Surrogate-model predictions

Q: What does ML-estimated HSE give for a pair made of a F-for-N substitution and a Ti-for-Ga substitution in wurtzite gallium nitride in P63mc, hexagonal (remark: shallow levels aren't counted)?
A: The ε(3+/2+) − Ev is 1.46 eV.

Q: What does estimated HSE give for a pair made of a Mn-for-Hf substitution and the Cu interstitial in zircon-type hafnium silicate (remark: shallow levels aren't counted)?
A: The ε(+/0) − Ev is 2.3 eV.

Task: estimate the ML-predicted HSE result for a pair made of a C-for-S substitution and a P-for-W substitution in tungstenite (tungsten disulfide) in P63/mmc, hexagonal (remark: shallow levels aren't counted).
Answer: ε(−/2−) − Ev 1.34 eV

Task: estimate the ML-estimated HSE result for a pair made of a Be-for-Hf substitution and an Y-for-Hf substitution in HZO in Pc, monoclinic (compositionally ordered alloy) (remark: shallow levels aren't counted).
Answer: ε(−/3−) − Ev 1.8 eV

Task: estimate the ML-HSE result for a pair made of a Ge-for-Mo substitution and an Y-for-Mo substitution in 2H-molybdenum disulfide in P63/mmc, hexagonal (remark: shallow levels aren't counted).
Answer: ε(2−/3−) − Ev 1.06 eV

Task: estimate the ML-HSE result for a pair made of a Ba-for-Si substitution and an O-for-N substitution in β-silicon nitride (remark: shallow levels aren't counted).
Answer: ε(0/−) − Ev 1.6 eV

Task: estimate the ML-estimated HSE result for a pair made of a C-for-Ti substitution and a Na-for-Ti substitution in anatase (titanium dioxide) (remark: shallow levels aren't counted).
Answer: ε(−/3−) − Ev 1.69 eV

Task: estimate the estimated HSE result for Zr on La's site next to interstitial Mn in hexagonal La2O3 in P-3m1 (remark: shallow levels aren't counted).
Answer: ε(+/0) − Ev 4.11 eV